Surrogate-model predictions

ML-HSE gives AlAs9CsGa9Te2 in R3 an estimated band gap of 1.20 eV. ML-HSE gives the nickel platinum phosphide Ni4Pt2P in P4/mmm an estimated band gap of 0.00 eV. ML-HSE gives OsYAs in P-4m2 an estimated band gap of 0.00 eV. ML-HSE gives lithium rubidium sulphate in Pna2_1 an estimated band gap of 7.24 eV. ML-DD-r²SCANH with spin-orbit coupling gives STeZn2 in P-4m2 an estimated band gap of 2.05 eV. an ML model of an optimally tuned hybrid with spin-orbit coupling gives C10H18O10Sr in P-1 an estimated band gap of 8.43 eV. ML-HSE predicts that the strontium platinum silicide SrPt4Si in Cmcm has an estimated band gap of 0.00 eV. ML-HSE predicts that Mg3Ni3As4O16 in P3 has an estimated band gap of 4.56 eV. ML-HSE predicts that the chromium selenide Cr3Se8 in R-3 has an estimated band gap of 0.00 eV. ML-HSE gives Bi3F5O7TaV in P-1 an estimated band gap of 3.59 eV. ML-HSE predicts that RbTi2(PO4)(P2O7) in C2/c has an estimated band gap of 2.90 eV. ML-GW (G₀W₀@r²SCAN) predicts that Na2TlPuBr6 in R3 has an estimated band gap of 3.75 eV. ML-HSE predicts that the strontium silver lithium fluoride SrAg2LiF8 in C2 has an estimated band gap of 1.59 eV. ML-HSE predicts that F3Li7O2 in I4/mmm has an estimated band gap of 6.44 eV. ML-HSEsol predicts that the cesium lithium hafnium selenide CsLi3HfSe4 in P-43m has an estimated band gap of 4.06 eV. ML-HSE gives NO4SnSrTa in C2/c an estimated band gap of 3.57 eV. ML-GW (G₀W₀@HSE06) predicts that the sodium molybdenum sulfide Na4MoS5 in P2_1 has an estimated band gap of 2.00 eV. ML-HSE gives Ba2Ca7N6 in Cm an estimated band gap of 1.97 eV. ML-HSE gives Bi3InO18Si6 in P3 an estimated band gap of 4.82 eV. ML-HSE predicts that the thallium palladium fluoride Tl2PdF4 in Pmmm has an estimated band gap of 2.83 eV. ML-HSE gives the strontium zinc molybdenum oxide SrZnMoO7 in P2_1/c an estimated band gap of 4.44 eV. ML-HSE gives the copper iridium sulfide Cu3Ir3S8 in R-3m an estimated band gap of 0.00 eV. ML-HSE predicts that Ca4SSe3 in Pm-3m has an estimated band gap of 3.11 eV. ML-HSE gives CaLiSe2TeY in Cmcm an estimated band gap of 1.84 eV. ML-HSE gives Ba9Cd3NiTe7S9 in P63/mcm an estimated band gap of 1.10 eV. ML-DD-RSH-CAM with spin-orbit coupling gives C14H10N4S2 in P2_1/c an estimated band gap of 4.49 eV. ML-HSE predicts that NiIr3S6 in P-1 has an estimated band gap of 0.32 eV. ML-HSE gives La6OTe5 in Fmm2 an estimated band gap of 0.00 eV. ML-HSE predicts that the cesium strontium mercury fluoride Cs2SrHgF6 in Fm-3m has an estimated band gap of 5.31 eV. ML-HSE gives the chromium titanium bromide CrTiBr6 in C2/c an estimated band gap of 2.14 eV. ML-HSE gives the nickel cobalt telluride NiCoTe6 in R-3 an estimated band gap of 0.00 eV. ML-HSE predicts that the barium zirconium tantalum sulfide Ba2ZrTaS6 in R-3m has an estimated band gap of 0.00 eV.